Learned estimates of DFT results for real and hypothetical materials.

[ML-DFT (r2SCAN)] Sr2CuBa (space group Cmcm): reflectance (dip in reflectance) = 46 %
[ML-r²SCAN+rVV10 with HSE06 band edges] Fd-3m Si(100) on Fm-3m RbH(100): conduction offset (film less substrate) = -1.0 eV
[ML-r²SCAN+rVV10] C4H20MnP4Te2 (space group C2/c): gap slope with pressure = -68 meV/GPa
[ML-DFT (r2SCAN)] Ir2NiZn (space group Cmcm): interband ε2 (1.5 eV) = 44